ML-r2SCAN+rVV10 with HSE06 band edges predicts that a hexagonal PtSn(101̄1) contact to trigonal SnS₂(0001) (remark: this method failed a lab check) has an n-type Schottky barrier of 0.39 eV.

ML-r2SCAN+rVV10 with HSE06 band edges gives Pmmn Ag3Sn(021) on R-3m NaN3(01-12) (remark: this method failed a lab check) an n-type Schottky barrier of 2.88 eV.

ML-r2SCAN+rVV10 with HSE06 band edges gives an orthorhombic Cu₃Sn(100) contact to cubic Ag₂O(110) (remark: this method failed a lab check) an n-type Schottky barrier of 0.19 eV.

ML-r2SCAN+rVV10 with HSE06 band edges gives Pm-3n V3Sn(100) on Fm-3m Cs2ZrCl6(110) (remark: this method failed a lab check) an n-type Schottky barrier of 0.62 eV.

ML-r2SCAN+rVV10 with HSE06 band edges predicts that a WC-type MoP(101̄0) contact to Ruddlesden-Popper Ca₃Ti₂O₇(100) (remark: this method failed a lab check) has an n-type Schottky barrier of 1.08 eV.

ML-r2SCAN+rVV10 with HSE06 band edges gives a tetragonal NbPd₃(112) contact to rhombohedral BaTiF₆(011̄2) (remark: this method failed a lab check) an n-type Schottky barrier of 0.73 eV.

ML-r2SCAN+rVV10 with HSE06 band edges gives a hexagonal TaB₂(101̄1) contact to trigonal MgO₂H₂(0001), fit 2 (remark: this method failed a lab check) an n-type Schottky barrier of 4.32 eV.

ML-r2SCAN+rVV10 with HSE06 band edges gives P63mc MoN(10-10) on P2/c NiWO4(010) (remark: this method failed a lab check) an n-type Schottky barrier of 0.47 eV.